Surrogate-model predictions

We ran estimated r2SCAN+rVV10 on Pmmn RuB2(100) on R-3m BaNiF6(11-20) (remark: this method failed a lab check: work of separation) and found that its work of separation is 2.26 J/m².